* PdSiTeO6 (space group R-3): ML-r²SCAN mean electron effective mass 8.0 m_e
* trigonal Li3LaP2 (space group P-3m1), V(Li) defect, growth conditions giving the lowest defect formation energy: ML-r2SCAN with HSE06 band edges (remark: further charges may be stable) formation energy with Fermi level in mid gap 0.68 eV
* hexagonal RhSn (space group P-62m), (10-12)-oriented surface: ML-r²SCAN work function 4.52 eV
* SiGe (Ge content 78.125%)/AlGaAs (Al content 93.75%) heterojunction, (001) orientation, at the in-plane lattice constant of In0.375Ga0.625As: ML-HSE06+SOC (remark: this method failed a lab check) hole barrier from the first layer into the second 0.98 eV
* tetragonal LiSc9Cd3GeC6 (space group P4/nmm): ML-r²SCAN bulk modulus 94 GPa
* Ca4Al6O12Te (space group I-43m), (110) surface: ML-r²SCAN ionization energy 4.32 eV
* a-TaOxNy (N/(N+O) = 1): ML-r2SCAN+rVV10 (remark: a learned potential made the glass) density 9.96 g/cm³
* tetragonal CeCu2Ge2 (space group I4/mmm): ML-r²SCAN bulk modulus 103 GPa